Learned estimates of DFT results for real and hypothetical materials (not calculations).

With ML-DFT (r2SCAN), we obtain for Co2Pd [P-3m1, No. 164] a heat of formation of 0.1 eV atom⁻¹.

With ML-DFT (r2SCAN), we obtain for Mg2InSi3 [Fmmm, No. 69] a heat of formation of 0.1 eV atom⁻¹.